- W(100)/PbI2 monolayer junction: ML-r2SCAN+rVV10 with HSE06 band edges (remark: this method failed a lab check) ΦBn 1.2 eV
- TiCoAu2 (P4/mmm): ML-DFT-r2SCAN formation energy per atom -0.2 eV atom⁻¹
- ZrCr2/4H-SiC(0001) metal-semiconductor junction: ML-r2SCAN with HSE06 band edges (remark: this method failed a lab check) ΦBn 1.1 eV
- amorphous Ge13As21Se49S17: ML-DFT-r2SCAN (remark: a learned potential made the glass) total dielectric constant (electronic + ionic) 9
- Si0.125Ge0.875/Si0.53125Ge0.46875 interface, (110) orientation, at the in-plane lattice constant of GaAs: ML-HSE06 + spin-orbit coupling (remark: this method failed a lab check) valence band offset Ev(Si0.125Ge0.875) − Ev(Si0.53125Ge0.46875) 0.3 eV
- Hg0.3125Cd0.6875Te/Cd0.4375Zn0.5625Te interface, (001) orientation, at the in-plane lattice constant of CdTe: ML-HSE06 + spin-orbit coupling (remark: this method failed a lab check) valence band offset Ev(Hg0.3125Cd0.6875Te) − Ev(Cd0.4375Zn0.5625Te) 0.1 eV
- LiBSe2 (I-42d): ML-DFT-r2SCAN incompressibility 59 GPa
- Na2Ni2Co3AlO12 (P31m): ML-DFT-r2SCAN incompressibility 79 GPa
- NbCu4Si2 (P42/mnm): ML-DFT-r2SCAN Drude plasma frequency 3.8 eV
- Pd6CuBi (P4/mmm): ML-DFT-r2SCAN formation energy per atom -0.1 eV atom⁻¹
- C12H14N4O4Zn (C2/c): ML-r2SCAN+rVV10 incompressibility 18 GPa
- Bi4Ni2Ag (Cm): ML-DFT-r2SCAN Drude plasma frequency 4.0 eV
- a-HfO2–Ni3Y interface, with 2 interfacial O atoms per nm²: ML-DFT-r2SCAN (remark: a learned potential made the glass; this method failed a lab check) metal gate effective work function 3.8 eV
- Ti3Sn2Se10 (Cmm2): ML-r2SCANh (remark: without LO-TO splitting) ω_max(Γ) 311 cm⁻¹
- AlTi4N3(0001) (P63/mmc)/BeO(11-20) (P63mc) contact: ML-r2SCAN+rVV10 with HSE06 band edges (remark: this method failed a lab check) ΦBn 4.5 eV
- ZrLaON glass (27.9 at.% Zr, 9.3 at.% La, 49 at.% O and 13.8 at.% N): ML-r2SCAN+rVV10 (remark: a learned potential made the glass) E_form -3.2 eV atom⁻¹
- ZnGaSbSe (R3m): ML-DFT-HSE06 predicted band gap 1.0 eV
- Sc2MgGeP4 (P3m1), (01-11) facet: ML-RPBE adsorption energy of atomic nitrogen at the GGA-RPBE level 0.1 eV
- LiAc2InS5 (Cmc21): ML-HSE06 with spin-orbit coupling where it matters, averaged at 300 K, over all directions average effective mass of holes with the HSE06 hybrid functional 1.1 m_0
- Mn2Ir3Cu2 (I4/mmm): ML-DFT-r2SCAN incompressibility 203 GPa
- Ge-As-Se-Ga glass (22 at.% As, 14 at.% Se and 13 at.% Ga, balance Ge): an ML model of a learned potential density 4.9 g/cm³
- TiB2 on Ga2AsP(001): ML-DFT-r2SCAN interfacial energy 2.1 J/m²
- BaO(100) (Fm-3m)/YF3(010) (Pnma) interface: ML-r2SCAN+rVV10 (remark: this method failed a lab check) work of separation 0.4 J/m²
- B in the Mo matrix (T = 850 K): ML-DFT-r2SCAN Gibbs free energy of grain boundary segregation -2.9 eV